Estimated by a model fitted to DFT

the C2/m NbSb₂ (001)/Pm3̄n V₃Sn (100) interface was studied in ML-estimated r2SCAN+rVV10, where its separation work equals 3.3 J/m².
Within ML-estimated r2SCAN+rVV10, the P6₃/mmc Ti₂AlC (0001)/P4̄3m Cu₃NbS₄ (110) interface (remark: this method failed a lab check: work of separation) is found to have a separation work of 2.6 J/m².
the F4̄3m BP (110)/Pm3̄m KMgH₃ (110) interface was studied in ML-estimated r2SCAN+rVV10, where its separation work equals 1.9 J/m².
Within ML-estimated r2SCAN+rVV10, the P6₃/mcm Zr₅Al₃C (0001)/I4/mcm KInTe₂ (100) interface (remark: this method failed a lab check: work of separation) is found to have a separation work of 1.4 J/m².
the P6₃/mmc V₂AlC (0001)/P6₃/mmc MgMoN₂ (0001) interface was studied in ML-estimated r2SCAN+rVV10 (remark: this method failed a lab check: work of separation), where its separation work equals 2.5 J/m².
Within ML-estimated r2SCAN+rVV10, the R3̄m PdCoO₂ (0001)/Ibam SiSe₂ (100) interface (remark: this method failed a lab check: work of separation) is found to have a separation work of 2 J/m².
the Fd3̄m LaMg₂ (111)/Fm3̄m TaC (100) interface was studied in ML-estimated r2SCAN+rVV10, where its separation work equals 2.1 J/m².
Within ML-estimated r2SCAN+rVV10, Fm-3m ScS(100) on Cmcm InI(010) (remark: this method failed a lab check: work of separation) is found to have a separation work of 0.5 J/m².
the Cmcm ScGe₂ (010)/Cmc2₁ Rb₂S₃ (010) interface was studied in ML-estimated r2SCAN+rVV10 (remark: this method failed a lab check: work of separation), where its separation work equals 2 J/m².
Within ML-estimated r2SCAN+rVV10, the F4̄3m GaP (110)/R3̄m TlBiTe₂ (101̄4) interface is found to have a separation work of 0.6 J/m².
the P2₁/c MoO₂ (101̄)/R3̄ MgPSe₃ (0001) interface was studied in ML-estimated r2SCAN+rVV10 (remark: this method failed a lab check: work of separation), where its separation work equals 0.2 J/m².
the I4/mcm Co₂B (110)/I4/mmm In (110) interface was studied in ML-estimated r2SCAN+rVV10, where its separation work equals 3.1 J/m².
the P6₃mc ZnS (101̄0)/P4₂/nmc HfO₂ (001) interface was studied in ML-estimated r2SCAN+rVV10, where its separation work equals 0.6 J/m².
a Pb (111)/Ta-terminated TaN (101̄1) (tungsten carbide type) stack was studied in ML-estimated r2SCAN+rVV10 (remark: this method has passed no lab check, and failed one on pairs that react), where its ideal work of separation (W_sep) equals 2.4 J/m².
Within ML-estimated r2SCAN+rVV10, the I4̄2m Cu₂CdGeTe₄ (001)/P3̄m1 HfS₂ (0001) interface is found to have a separation work of 0.3 J/m².
the Fd3̄m ZrW₂ (110)/P3̄m1 MgBe₂N₂ (0001) interface was studied in ML-estimated r2SCAN+rVV10 (remark: this method failed a lab check: work of separation), where its separation work equals 1.9 J/m².
a RuAl (110)/Sn-terminated 211 MAX-structured Ti₂SnC (0001) stack was studied in ML-estimated r2SCAN+rVV10 (remark: this method has passed no lab check, and failed one on pairs that react), where its ideal work of separation (W_sep) equals 3.1 J/m².
the P6/mmm ScB₂ (101̄1)/Fm3̄m CaF₂ (110) interface was studied in ML-estimated r2SCAN+rVV10 (remark: this method failed a lab check: work of separation), where its separation work equals 0.8 J/m².
the Fm3̄m CaSe (100)/P4/nmm BaHI (001) interface was studied in ML-estimated r2SCAN+rVV10, where its separation work equals 0.2 J/m².
Within ML-estimated r2SCAN+rVV10, the Im3̄m W (100)/Pm3̄m LaSn₃ (100) interface is found to have a separation work of 3.2 J/m².
Within ML-estimated r2SCAN+rVV10, the Pnma Nb₂C (100)/I4/m Zr₅Te₄ (110) interface is found to have a separation work of 2.3 J/m².
the Fm3̄m NiSi₂ (110)/R3̄c NdAlO₃ (112̄0) interface was studied in ML-estimated r2SCAN+rVV10 (remark: this method failed a lab check: work of separation), where its separation work equals 1.4 J/m².
Within ML-estimated r2SCAN+rVV10, the Pbam Ru₅Si₃ (010)/P2₁2₁2 Pd₇Se₄ (010) interface is found to have a separation work of 3.1 J/m².
Pm-3m TiRe(100) on I-4m2 KGa3(112) was studied in ML-estimated r2SCAN+rVV10 (remark: this method failed a lab check: work of separation), where its separation work equals 3.1 J/m².
Pnma PdSi(011) on Fm-3m Ir(100) was studied in ML-estimated r2SCAN+rVV10, where its separation work equals 4.5 J/m².
Within ML-estimated r2SCAN+rVV10, Pm-3m TlCl(100) on I-42m Ag2ZnSnS4(001) is found to have a separation work of 0.5 J/m².
Within ML-estimated r2SCAN+rVV10, R-3m LiCoO2(10-14) on C2/c Ba2ZnO3(001) is found to have a separation work of 1.1 J/m².
R-3m RbErO2(0001) on R-3m NaYS2(0001) was studied in ML-estimated r2SCAN+rVV10, where its separation work equals 1 J/m².
the Fm3̄m Ag (111)/I4/mcm CoSn₂ (100) interface was studied in ML-estimated r2SCAN+rVV10, where its separation work equals 1.6 J/m².
Within ML-estimated r2SCAN+rVV10, the R3̄m Bi (011̄2)/Fm3̄m Ir (100) interface is found to have a separation work of 3.2 J/m².
Within ML-estimated r2SCAN+rVV10, the Pm3̄m MgPd (110)/F4̄3m AgI (110) interface (remark: this method failed a lab check: work of separation) is found to have a separation work of 1 J/m².
the P4/mmm TiAlN₂ (001) [rock salt (100)]/Fm3̄m LaMg₃ (110) interface was studied in ML-estimated r2SCAN+rVV10, where its separation work equals 1.7 J/m².